Rough figures, taken from calculations and perturbed at random

* polar orthorhombic HfO2 (Pca21), Ti_Hf substitutional defect adjacent to Y on the Hf sublattice: approximate HSE06 (remark: the host may rearrange around Ti_Hf–Y_Hf(+1)) transition level below conduction band (+1/0) 5.26 eV
* ZrO2, interstitially diffusing Fe in the 0 charge state, monoclinic, unpaired electrons: 2: approximate r2SCAN hopping barrier for long-range diffusion (within the (1 0 0) plane) 2.28 eV
* wurtzite GaN (P63mc), phosphorus atom occupying a nitrogen site beside cadmium at a gallium site: approximate HSE06 (remark: Cd_Ga–P_N(+5) can rearrange into a lower defect; Cd_Ga–P_N(+5) may not be converged; Cd_Ga–P_N(+4) can rearrange into a lower defect; Cd_Ga–P_N(+4) may not be converged; Cd_Ga–P_N can rearrange into a lower defect) ε(+5/+4) above the valence band maximum 0.82 eV
* zinc-blende GaAs, Si-on-As substitution as a nearest neighbour of a single Be atom replacing Ga: approximate HSE06 energy lowering upon pairing, Be_Ga(-1) + Si_As(-1) + 2 h⁺ → Be_Ga–Si_As(0) 0.16 eV
* alpha-quartz SiO2 (P3221), B on the Si site paired with a F atom at an interstitial site: approximate HSE06 (remark: B_Si–F_i(-2) is lower with its parts further apart; B_Si–F_i can rearrange into a lower defect; F_i can rearrange into a lower defect) binding energy (positive if they attract) (B_Si(-1) + F_i(-1) → B_Si–F_i(-2)) -1.69 eV
* alpha-Al2O3 (R-3c), Hf_Al substitution beside F in place of one O atom: approximate HSE06 (remark: some electrons of F_O–Hf_Al(-3) may be the host's own; some electrons of Hf_Al(-2) may be the host's own) defect-pair binding energy for F_O(-1) + Hf_Al(-2) → F_O–Hf_Al(-3) 2.24 eV
* wurtzite AlN, carbon replacing a nitrogen atom paired with a missing aluminum atom: approximate HSE06 (remark: C_N–v_Al(+5) can rearrange into a lower defect; C_N–v_Al(+5) may not be converged; C_N–v_Al(+4) can rearrange into a lower defect; C_N–v_Al(+4) may not be converged; C_N–v_Al can rearrange into a lower defect) (+5/+4) level measured from the valence band maximum -0.41 eV
* Hf0.5Zr0.5O2 in hafnia's polar orthorhombic form, with Hf and Zr in alternate (001) planes, 1NN complex of La substituting for Zr with an interstitial H atom: approximate HSE06 stabilization energy of the pair in La_Zr(-1) + H_i(+1) → La_Zr–H_i(0) 0.55 eV